Estimates, from a fitted model

Columns: ML-estimated average volume per atom [Å³]; ML-estimated formation enthalpy [eV/at.]
Mn7UBC4 = 10.23 -0.28
Ni7H5Cl5OAm = 13.80 -0.82
UMg4As2H6O15 = 10.95 -2.08
Np2H15N6F7 = 9.45 -1.29
Th2AsN2 = 20.4 -1.77
Th0.15Ge2.85N4 = 12.71 -0.28
NpCaPH2O7 = 11.96 -2.62
Np2RbSe6 = 27.9 -1.34
Ce4.5U0.5Fe2B6 = 15.08 -0.53
NbThTmO6 (Pnma, #62) = 13.12 -3.63
Sr2DyPaO6 = 15.51 -3.66
Sc2ThO10 = 12.58 -2.49
Np2Y = 24.5 -0.05
UNaTmSe5 = 25.5 -1.56
Dy2U3In2Si3Au7 = 20.7 -0.56
ThV2SO9 = 13.20 -2.60
H2U4W4O25 = 15.25 -2.53
Cmcm Ag2S5UZn3 = 20.4 -0.92
NpAgSe2 = 23.6 -1.12